{"compound": "RhZn on amorphous HfO2 with 7 O/nm² between them", "method": "ML-r²SCAN", "remark": "a learned potential made the glass", "unrelaxed work of separation [J/m²]": 2.9}
{"compound": "crystalline W₃Ag on top of Al₂O₃, interfacial oxygen 7 nm⁻²", "method": "ML-r²SCAN", "remark": "a learned potential made the glass", "unrelaxed work of separation [J/m²]": 1.8}
{"compound": "Tc3Pt on amorphous ZrO2 with 4.5 O/nm² between them", "method": "ML-r²SCAN", "remark": "a learned potential made the glass", "unrelaxed work of separation [J/m²]": 2.8}
{"compound": "TaIr on amorphous SiO2", "method": "ML-r²SCAN", "remark": "a learned potential made the glass", "unrelaxed work of separation [J/m²]": 1.8}
{"compound": "Co₃Ru on top of HfO₂", "method": "ML-r²SCAN", "remark": "a learned potential made the glass", "unrelaxed work of separation [J/m²]": 2.1}
{"compound": "crystalline Ti₃MoN₄ on top of ZrO₂, interfacial oxygen 4.5 nm⁻²", "method": "ML-r²SCAN", "remark": "a learned potential made the glass", "unrelaxed work of separation [J/m²]": 4.7}
{"compound": "crystalline Mo₃Os on top of ZrO₂, interfacial oxygen 4.5 nm⁻²", "method": "ML-r²SCAN", "remark": "a learned potential made the glass", "unrelaxed work of separation [J/m²]": 3.1}
{"compound": "HfN on top of HfO₂", "method": "ML-r²SCAN", "remark": "a learned potential made the glass", "unrelaxed work of separation [J/m²]": 3.0}
{"compound": "CdLu on top of ZrO₂", "method": "ML-r²SCAN", "remark": "a learned potential made the glass", "unrelaxed work of separation [J/m²]": 3.6}
{"compound": "InOs on amorphous HfO2", "method": "ML-r²SCAN", "remark": "a learned potential made the glass", "unrelaxed work of separation [J/m²]": 0.5}
{"compound": "largely disordered LaRe on top of HfO₂", "method": "ML-r²SCAN", "remark": "a learned potential made the glass", "unrelaxed work of separation [J/m²]": 3.5}
{"compound": "Tc₃Si on top of ZrO₂, interfacial oxygen 7 nm⁻²", "method": "ML-r²SCAN", "remark": "a learned potential made the glass", "unrelaxed work of separation [J/m²]": 2.8}